Al0.9375Ga0.0625P/GaAs on GaP(001) by ML-HSE06 with spin–orbit coupling (remark: this method failed a lab check) -> conduction band lineup (GaAs measured from Al0.9375Ga0.0625P) 0.51 eV
In0.875Ga0.125As/GaAs0.5625Sb0.4375 (substrate: GaSb(001)) by ML-HSE06 with spin–orbit coupling (remark: this method failed a lab check) -> conduction band lineup (GaAs0.5625Sb0.4375 measured from In0.875Ga0.125As) 0.39 eV
Si0.09375Ge0.90625/In0.4375Al0.5625As0.1875P0.8125 (substrate: GaAs(001)) by ML-HSE06 with spin–orbit coupling (remark: this method failed a lab check) -> conduction band lineup (In0.4375Al0.5625As0.1875P0.8125 measured from Si0.09375Ge0.90625) 0.09 eV
GaSb/In0.3125Al0.25Ga0.4375Sb (substrate: In0.25Al0.75Sb(001)) by ML-HSE06 with spin–orbit coupling (remark: this method failed a lab check) -> conduction band lineup (In0.3125Al0.25Ga0.4375Sb measured from GaSb) 0.22 eV
HgS/In0.375Al0.625P on InP(001) by ML-HSE06 with spin–orbit coupling (remark: this method failed a lab check) -> conduction band lineup (In0.375Al0.625P measured from HgS) 1.18 eV
In0.3125Ga0.6875As0.75P0.25/In0.4375Al0.375Ga0.1875As (substrate: In0.5Ga0.5As(001)) by ML-HSE06 with spin–orbit coupling (remark: this method failed a lab check) -> conduction band lineup (In0.4375Al0.375Ga0.1875As measured from In0.3125Ga0.6875As0.75P0.25) 0.21 eV
Ga0.4375Al0.5625As0.375Sb0.625/Al0.375Ga0.625As (substrate: GaAs(001)) by ML-HSE06 with spin–orbit coupling (remark: this method failed a lab check) -> conduction band lineup (Al0.375Ga0.625As measured from Ga0.4375Al0.5625As0.375Sb0.625) 0.09 eV
Ge/Si0.9375Sn0.0625 (substrate: GaAs0.9375P0.0625(001)) by ML-HSE06 with spin–orbit coupling (remark: this method failed a lab check) -> conduction band lineup (Si0.9375Sn0.0625 measured from Ge) -0.58 eV